Predictions of a model fitted to DFT (not calculations):

Y8Cs3Se4S in R-3m
functional: ML-r²SCAN
enthalpy of formation: -1.2 eV atom⁻¹

β-Al1.25Ga0.75O3/β-Ga2O3 on β-Al1.25In0.25Ga0.5O3(010)
functional: an ML model of a dielectric-dependent hybrid + spin-orbit coupling
remark: this method failed a lab check
ΔE_v (first layer relative to the second layer): -0.1 eV

monoclinic Au₆Si₂Bi in #12
functional: ML-r²SCAN
free-carrier plasma frequency: 5.0 eV

orthorhombic Mg₃Cu₃Si₉Ni₂W₃ in #71
functional: ML-r²SCAN
free-carrier plasma frequency: 2.7 eV

Y3Cu3P4 in P3121
functional: ML-r²SCAN+rVV10
enthalpy of formation: -1.1 eV atom⁻¹

trigonal Li₃Ta₃Al₇Fe₅ in #163
functional: ML-r²SCAN
compression modulus: 109 GPa

rhombohedral ordered RbBr₀.₅Cl₀.₅ in #166
functional: ML-r²SCAN+rVV10
effective mass of electrons: 0.4 m0

hexagonal Ca₂MgIn₆ in #191
functional: ML-r²SCAN
compression modulus: 41 GPa

orthorhombic CsLu₂F₇ in #65
functional: ML-r²SCAN
enthalpy of formation: -3.9 eV atom⁻¹

(0 0 1)-oriented orthorhombic RaPd₂Rb surface in #59
functional: ML-r²SCAN
surface energy γ: 0.1 J/m2

amorphous In40Co30Ga19Zn11 oxide
functional: ML-r²SCAN+rVV10
remark: a learned potential made the glass
Young's modulus E: 105 GPa

Sr2Si3O8 in C2/m
functional: ML-r²SCAN, quasi-harmonic to first order
r2SCAN-calculated average linear thermal expansivity at T = 300 K: 9 10⁻⁶/K

orthorhombic mercury(II) fluoride (HgF₂) in #60, (1 0 2) surface, from the bulk band edges
functional: ML-r²SCAN
ionization potential: 8.0 eV

Ti₄P₃/Si (110)
functional: ML-r²SCAN
energy per unit interface area: 1.1 J/m2

InN in Pnnm, Ca on In's site
functional: an ML model of the study of a defect (r²SCAN, against HSE06's band edges)
remark: further charges may be stable
E_f(defect) at E_F = (E_V + E_C)/2 for the most favorable chemical potentials: 2.2 eV

(112̄1)-oriented hexagonal Rh₃Si₂Sb surface in #191
functional: ML-r²SCAN+rVV10
surface energy γ: 1.5 J/m2